Output of a DFT surrogate

With ML-r²SCAN+rVV10, we obtain for Hf0.46Ba0.33Zr0.21Ox glass (remark: a learned potential made the glass) a density of 6.9 g/cm³.
Calculations on glassy Cu–Al–Ge (75 at.% Cu, 8 at.% Al and 17 at.% Ge) with ML-r2SCAN (remark: a learned potential made the glass) yield a density of 7.9 g/cm³.